A fitted model's guesses.

ML-r2SCAN with HSE06 band edges run on RhGa on 4H-SiC(000-1) (remark: this method failed a lab check) finished: hole barrier = 1.68 eV